Crystal, Theory, Remark, Formation energy per atom [eV atom⁻¹]
amorphous Ta21Sb13Se66, ML-r²SCAN+rVV10, a learned potential made the glass, -0.6
amorphous Al92Zr8 oxide, ML-r²SCAN+rVV10, a learned potential made the glass, -3.3
amorphous Ni66Si27B7, ML-r2SCAN, a learned potential made the glass, -0.3
amorphous Ti0.77Si0.18Zn0.05O1.394N0.371, ML-r²SCAN+rVV10, a learned potential made the glass, -2.8